ML estimates for possibly hypothetical materials (not simulated directly)

ScAl3 (111)/MgIn2S4 (100); ML-r2SCAN+rVV10 with HSE06 band edges (remark: this method failed a lab check); Schottky barrier height for electrons: 0.27 eV